These notes report only estimates from a machine-learned model of what the named methods would give, not calculations or measurements. Some random noise has been added.

Property: segregation energy (dopant energy at the best interface site minus that inside the semiconductor); system: a single vanadium interstitial at the plane of contact between CaGe and Ge(110) (remark: an idealized interface); ML-estimated r2SCAN value: -1.1 eV.
ML-estimated r2SCAN puts the solute segregation energy (energy with the dopant at its preferred interface site less that with it in the semiconductor) for the Hf5Si3/Si(111) interface with In on a host lattice site (remark: an idealized interface) at about -1.0 eV.
We report the ML-estimated r2SCAN interfacial dopant segregation energy for the Be-on-Si substitution placed at the Nb3Ir-on-Si(111) interface (remark: an idealized interface) as -1.9 eV.
At the ML-estimated r2SCAN level, the dopant segregation energy for the Zn_i defect at the interface between Hf2Pd and Si(001) (remark: an idealized interface) is -1.9 eV.
The ML-estimated r2SCAN result for the minimum segregation energy (interface minus semiconductor interior, at the most favourable site) of an interface between RhGa (relaxed from COD 1540930) and Si(001) containing an interstitial H atom (remark: an idealized interface) is -1.1 eV.
ML-estimated r2SCAN | the Mn interstitial at the buried interface of Mo3Ga (relaxed from COD 4003990)-covered Si(001) (remark: an idealized interface) | segregation energy (minimum dopant energy over interface sites minus its energy within the semiconductor) | -2.29 eV
The predicted segregation energy (dopant energy at the best interface site minus that inside the semiconductor) for B on a host lattice site sitting between the CaSi film and the Si(110) surface (remark: an idealized interface), using ML-estimated r2SCAN, is -0.6 eV.
The value we adopt for the ML-estimated r2SCAN bulk-to-interface transfer energy (dopant energy at the best interface site minus that in the semiconductor) of a single S interstitial sitting between the V3Si film and the Si(110) surface (remark: an idealized interface) is -2.2 eV.
The predicted bulk-to-interface segregation energy for the In/Ge(111) interface with Be on the Ge sublattice (remark: an idealized interface), using ML-estimated r2SCAN, is about -0.12 eV.
